# A fitted model's guesses for real and hypothetical materials

ML-DFT-r2SCAN predicts that niobium-hafnium-silicon metallic glass (75 at.% Nb, 14 at.% Hf and 11 at.% Si) (remark: a learned potential made the glass) has a dens. of 8.8 g/cm³.
ML-r²SCAN+rVV10 gives amorphous Sr/P-doped SiO2 (15 cation % Sr and 7 cation % P) (remark: a learned potential made the glass) a dens. of 2.6 g/cm³.
ML-r²SCAN+rVV10 predicts that a-Si-P-Na-O (cation ratio Si:P:Na = 55:26:19) (remark: a learned potential made the glass) has a dens. of 2.3 g/cm³.
ML-r²SCAN+rVV10 gives amorphous germanium-antimony-tellurium-sulfur (15 at.% Ge, 6 at.% Sb, 37 at.% Te and 42 at.% S) (remark: a learned potential made the glass) a dens. of 4.2 g/cm³.